A fitted model's guesses for possibly hypothetical materials (not simulated directly).

Calculations on Dy2O2(O2) (space group P-3m1) with ML-r2SCAN+U (remark: 4f levels left out) yield a predicted VBM–CBM gap of 3.7 eV.

Calculations on a PdSb2(100)/NdNbO4(110) stack with ML-r2SCAN+rVV10 with HSE06 band edges (remark: this method failed a lab check; 4f levels left out) yield an n-type Schottky barrier height of 2.9 eV.

Calculations on monolayer Sb2Te3 on IrTe2 with ML-r2SCAN+rVV10 with HSE06 band edges (remark: this method failed a lab check) yield an n-type Schottky barrier height of 0.2 eV.

Calculations on W at infinite dilution in gold (space group Fm-3m) with ML-r²SCAN yield a solution enthalpy referenced to the pure solute element of 2.4 eV.

Calculations on Ag2ZnSiTe4 (space group Pmn2_1) with ML-r²SCAN yield an effective hole mass of 0.5 mₑ.

With ML-r²SCAN, we obtain for Y2Ga2Fe8Ni3 (space group Cmcm) an incompressibility of 129 GPa.

With ML-r2SCAN with HSE06 band edges, we obtain for TiNi/diamond(001) (remark: this method failed a lab check) an n-type Schottky barrier height of 3.9 eV.

With ML-r2SCAN+rVV10, we obtain for AgMg(110) on top of V2C(111) (ζ-Fe2N structure) (remark: this method failed a lab check) an interfacial work of separation of 2.3 J m⁻².

With ML-r²SCAN, we obtain for KRbTeRuF10 (space group P1) an effective hole mass of 42 mₑ.

Calculations on a dilute Sn solute in Zn (space group Fm-3m) with ML-r²SCAN yield a solution enthalpy referenced to the pure solute element of 0.8 eV.

With ML-r2SCAN+rVV10 with HSE06 band edges, we obtain for a LaMg3(110)/AlP(100) stack, lattice match 2 (remark: this method failed a lab check) an n-type Schottky barrier height of 0.5 eV.

Calculations on MnCu2Zn6 (space group C2/m) with ML-r²SCAN yield an incompressibility of 110 GPa.

With ML-r²SCAN, we obtain for BaCa4P8 (space group C2/m) (temp. 300 K) a lattice thermal conductivity κl in the absence of isotopic disorder of 4 W m⁻¹ K⁻¹.

Calculations on HfZn2 on diamond(001) with ML-r2SCAN with HSE06 band edges (remark: this method failed a lab check) yield an n-type Schottky barrier height of 4.1 eV.

With ML-r2SCAN+U, we obtain for C4H8N10O4 (space group P2_1/c) an effective hole mass of 9 mₑ.

With ML-r2SCAN+rVV10, we obtain for Re(0001) on top of HfN(110) (rock salt structure) (remark: this method failed a lab check) an interfacial work of separation of 4.2 J m⁻².

Calculations on Sm2MoSe3O12 (100) (space group Pnma) with ML-r2SCAN+rVV10 (remark: 4f levels left out) yield an ionization potential of 7.3 eV.

Calculations on LiSr3Tl (space group C222) with ML-r²SCAN yield a room-temperature resistivity of 64 μΩ·cm.

With an ML model of a dielectric-dependent hybrid with spin–orbit coupling, we obtain for the interface of β-Al0.25In0.5Ga1.25O3 with β-Ga1.75Al0.25O3, pseudomorphic on β-Al0.5Ga1.5O3(−201) (remark: this method failed a lab check) a conduction band offset ΔEc (positive if lower in the first layer) of 0.3 eV.

Calculations on F-43m ZnS(110) on P42/mmc PtS(101) with ML-r2SCAN+rVV10 with HSE06 band edges yield a valence band offset ΔEv (positive if lower in the substrate) of -0.9 eV.

With ML-r2SCAN+rVV10 with HSE06 band edges, we obtain for AgMg(110) on top of SiO2(0001) (quartz structure) an n-type Schottky barrier height of 1.8 eV.

Calculations on LaMgAu2P2 (space group P-3m1) with ML-r²SCAN yield an incompressibility of 94 GPa.

Calculations on In8TcS5Cl6 (space group Cm) with an ML model of an optimally tuned hybrid with spin-orbit coupling yield a predicted VBM–CBM gap of 1.9 eV.

With ML-r²SCAN, we obtain for a neutral Ti vacancy (V_{Ti}) in Li8TiO6 (space group P6_3cm) (μ_Ti at the Ti-rich limit) a defect formation energy of 13.7 eV.